Estimated by a model fitted to DFT

We ran surrogate HSE06 on a nearest-neighbor pair of I in place of one O atom and Cd at a Si site in quartz (SiO2) in P3221 and found that its complex binding energy with E_F at mid-gap is 3.14 eV. When the V_O defect as a nearest neighbour of one Li atom in an interstitial position in β-Ga2O3 is calculated with surrogate HSE06, the binding energy evaluated at mid-gap is -0.56 eV. When Y on the W site complexed with the vanadium interstitial in 2H-tungsten disulfide is calculated with ML-predicted HSE06, the binding energy (Fermi energy at the conduction band edge, energy released on pairing) is 1.16 eV. We ran surrogate HSE06 on a complex of Cu at a Hf site and substitutional La on the Hf sublattice in monoclinic HfO2 in P21/c (remark: shallow levels aren't counted) and found that its -2/-3 charge-state transition energy above the VBM is 2.48 eV. We ran ML-estimated HSE06 on a single Ca atom replacing In immediately neighbouring substitutional Ge on the In site in InGaZnO4 in P2/m (an ordered alloy) (remark: shallow levels aren't counted) and found that its thermodynamic charge transition level (+1/0) from the valence band is 0.24 eV. When Ti on Si's site next to interstitial Cu in 4H-SiC in P63mc is calculated with ML-HSE06, the pair binding energy (Ti_Si(0) + Cu_i(-1) → Ti_Si–Cu_i(-1)) is 0.88 eV. We ran ML-HSE06 on a N_O substitution next to substitutional W on the Zr sublattice in monoclinic ZrO2 in P21/c and found that its complex binding energy for total charge +7 is -1.51 eV. We ran surrogate HSE06 on the 1NN complex of a single Na atom replacing Al with an extra F atom between lattice sites in theta-Al2O3 in C2/m and found that its complex binding energy, Na_Al(0) + F_i(0) → Na_Al–F_i(0) is 1.46 eV. We ran estimated HSE06 on Si on the S site paired with a Cu_i interstitial in zinc-blende ZnS (remark: shallow levels aren't counted) and found that its energy of the +1/0 transition below the conduction band bottom is 2.29 eV. When the Fe_Zn–V_Zn complex, q = -3 in zinc-blende ZnSe is calculated with estimated HSE06, the activation energy for migration is 1.41 eV. When P on the Si sublattice with C substituting for Si as its nearest neighbour in c-Si is calculated with surrogate HSE06, the energy gain upon C_Si(0) + P_Si(+1) + e⁻ → C_Si–P_Si(0) is -0.09 eV. We ran surrogate HSE06 on the Ti_Ga substitutional defect immediately neighbouring substitutional C on the As site in CuAu-I ordered InGaAs2 in P-4m2 (an ordered alloy) and found that its Fermi-level-dependent binding energy at the valence band's top is 0.41 eV. When the Mg_In-Li_i complex in bixbyite In2O3 is calculated with estimated HSE06, the energy gain upon Mg_In(0) + Li_i(+1) → Mg_In–Li_i(+1) is 0.25 eV. We ran surrogate r2SCAN on migration of interstitial Br in GaP in F-43m (zinc-blende, charge +1) and found that its migration barrier is 1.22 eV. When P on In's site next to Zr on In's site in zinc-blende InP is calculated with surrogate HSE06, the pair binding energy (P_In(+2) + Zr_In(+1) → P_In–Zr_In(+3)) is -0.53 eV. We ran ML-predicted HSE06 on the Ta_Ga-Ti_Ga pair in wurtzite GaN (remark: shallow levels aren't counted) and found that its thermodynamic +1/0 level above the valence band is 2.97 eV.